# Machine-learning estimates for known or invented materials (not first-principles results)

We ran ML-r2SCAN on GeGa2 (space group P321) and found that its ε2 at 633 nm is 47. We ran ML-r2SCAN on Ca6In6SiAg17 (space group P31m, trigonal) and found that its ε2 at 633 nm is 15. When Y5Ni2Zn (space group I4/mcm, tetragonal) is calculated with ML-r2SCAN, the ε2 at 633 nm is 17. We ran ML-r2SCAN+rVV10 on K2N2Cl (space group C2/m) and found that its ε2 at 633 nm is 0. When CaRh2Al9 (space group C2/m, monoclinic) is calculated with ML-r2SCAN, the ε2 at 633 nm is 29. When Na2Ac3LaO4 (space group P1, triclinic) is calculated with ML-r2SCAN, the ε2 at 633 nm is 4. When SrAl2Zn8InGa2 (space group C2/m, monoclinic) is calculated with ML-r2SCAN, the ε2 at 633 nm is 34. When Pd3AuBi6Sb2 (space group Cmcm, orthorhombic) is calculated with ML-r2SCAN+rVV10, the ε2 at 633 nm is 28. We ran ML-r2SCAN on ZnIrSi2 (space group Cmcm, orthorhombic) and found that its ε2 at 633 nm is 13. When La3Ag2In9 (space group Immm) is calculated with ML-r2SCAN, the ε2 at 633 nm is 26. We ran ML-r2SCAN on V3Pt (space group Cmcm, orthorhombic) and found that its ε2 at 633 nm is 34. We ran ML-r2SCAN on HfMg3 (space group R-3m, rhombohedral) and found that its ε2 at 633 nm is 22. We ran ML-r2SCAN on ScPtGa2 (space group Cmcm, orthorhombic) and found that its ε2 at 633 nm is 21. When Zr4IrGe (space group I422, tetragonal) is calculated with ML-r2SCAN, the ε2 at 633 nm is 18. We ran ML-r2SCAN on Hf2CoP (space group P2_1/m, monoclinic) and found that its ε2 at 633 nm is 16. When Ca2Rh2ZnSn3 (space group Cm, monoclinic) is calculated with ML-r2SCAN, the ε2 at 633 nm is 12.